Output of a DFT surrogate:

Within ML-r2SCAN+rVV10, Cu (111) on C49-type TiSi2 (111) (remark: this method failed a lab check) is found to have a work of interfacial separation per unit area of 2.76 J/m^2.

Within ML-r2SCAN+rVV10, La (001) on SnO2 (110) (remark: this method failed a lab check) is found to have a work of interfacial separation per unit area of 3.71 J/m^2.

Al(111) on Pt-ended PtCoO2(0001) (delafossite structure) was studied in ML-r2SCAN+rVV10 (remark: this method failed a lab check), where its work of interfacial separation per unit area equals 5.53 J/m^2.

Sb (0001) on Y2Si2O7 (111) was studied in ML-r2SCAN+rVV10 (remark: this method failed a lab check), where its work of interfacial separation per unit area equals 0.33 J/m^2.

AgMg (110) on KMgF3 (110) was studied in ML-r2SCAN+rVV10 (remark: this method failed a lab check), where its work of interfacial separation per unit area equals 0.68 J/m^2.

Within ML-r2SCAN+rVV10, Co (0001) on α-silicon nitride-type Si3N4 (0001) (remark: this method failed a lab check) is found to have a work of interfacial separation per unit area of 2.45 J/m^2.

Fe (110) on Pd2Si (11−21) was studied in ML-r2SCAN+rVV10 (remark: this method failed a lab check), where its work of interfacial separation per unit area equals 3.80 J/m^2.

Within ML-r2SCAN+rVV10, Sn (100) on C-terminated Ti3AlC (111) (remark: this method failed a lab check) is found to have a work of interfacial separation per unit area of 2.23 J/m^2.

Within ML-r2SCAN+rVV10, Cu(111) on BeO(11−20) (wurtzite structure) (remark: this method failed a lab check) is found to have a work of interfacial separation per unit area of 0.64 J/m^2.

Within ML-r2SCAN+rVV10, In (101) on Na2O (110) (remark: this method failed a lab check) is found to have a work of interfacial separation per unit area of 0.96 J/m^2.

Pt (111) on MgGa2O4 (001) was studied in ML-r2SCAN+rVV10 (remark: this method failed a lab check), where its work of interfacial separation per unit area equals 1.03 J/m^2.

Os (0001) on BaO (001) was studied in ML-r2SCAN+rVV10 (remark: this method failed a lab check), where its work of interfacial separation per unit area equals 0.98 J/m^2.